Surrogate-model predictions

a film of Ru(10-10) on Hf₃Ge(100) was studied in surrogate r2SCAN+rVV10, where its work of separation (WoS) equals 5.03 J/m².
a film of LaPt₂(100) on Ti(10-10) was studied in surrogate r2SCAN+rVV10, where its work of separation (WoS) equals 3.78 J/m².
Within surrogate r2SCAN+rVV10, a film of TmTl(110) on GeSe(001) (remark: this method failed a lab check: work of separation) is found to have a work of separation (WoS) of 1.53 J/m².
a film of HfSe₃(001) on Na₃Sb(0001) was studied in surrogate r2SCAN+rVV10, where its work of separation (WoS) equals 0.57 J/m².
Within surrogate r2SCAN+rVV10, Pm-3m Pd3Sn(100) on Fm-3m Pd(111) is found to have a work of separation (WoS) of 3.42 J/m².
Pm-3m CuAu3(110) on P63mc ZnO(11-20) was studied in surrogate r2SCAN+rVV10 (remark: this method failed a lab check: work of separation), where its work of separation (WoS) equals 1.41 J/m².
Within surrogate r2SCAN+rVV10, a film of Nb₂AlC(0001) on YRh₂(100) is found to have a work of separation (WoS) of 4.36 J/m².
Within surrogate r2SCAN+rVV10, a film of KCl(100) on BaF₂(111) is found to have a work of separation (WoS) of 0.24 J/m².